# Values estimated by a neural network

At the ML-r²SCAN level, Co3Au/a-Al2O3, with 2 interfacial O atoms per nm² (remark: a learned potential made the glass; this method failed a lab check) shows a gate electrode EWF of 5.01 eV.

At the ML-r²SCAN level, amorphous Te33Se31Al23Ag13 (remark: a learned potential made the glass) shows a dielectric constant κ (static) of 17.3.